Estimates for ideal, clean interfaces

| Crystal | Theory | Remark | Interfacial work of separation [J m⁻²] |
|---|---|---|---|
| Pt₂Si(112) deposited on Ba₂MgWO₆(110) | ML-predicted r2SCAN+rVV10 | this method failed a lab check: work of separation | 1.34 |
| P21/c Ca3WO6(010) on Cmc21 Sr2Nb2O7(010) | ML-predicted r2SCAN+rVV10 | - | 1.21 |
| AuZn(110) deposited on PbI₂(0001) [4H polytype] | ML-predicted r2SCAN+rVV10 | this method failed a lab check: work of separation | 0.31 |
| PtSn(10-10) deposited on CaWO₄(101) | ML-predicted r2SCAN+rVV10 | this method failed a lab check: work of separation | 0.53 |
| HfB₂(10-11) deposited on B(10-11) | ML-predicted r2SCAN+rVV10 | this method failed a lab check: work of separation | 3.82 |
| Ru₇B₃(10-10) deposited on MgS(100) | ML-predicted r2SCAN+rVV10 | this method failed a lab check: work of separation | 1.5 |
| V₂AlC(0001) deposited on RbLuO₂(0001) | ML-predicted r2SCAN+rVV10 | this method failed a lab check: work of separation | 0.57 |
| LaSn₃(111) deposited on Ca₃GeO(011) | ML-predicted r2SCAN+rVV10 | this method failed a lab check: work of separation | 1.75 |